Estimated by a model fitted to DFT

surrogate r2SCAN+rVV10 predicts that Cu(110) (Fm-3m) grown on InGaP₂(100) (P-4m2) [zincblende (110)] (remark: this method failed a lab check: work of separation) has a work of separation of 1.79 J/m2.
surrogate r2SCAN+rVV10 predicts that Ta(100) (Im-3m) grown on SrAg₅(10-10) (P6/mmm) has a work of separation of 2.85 J/m2.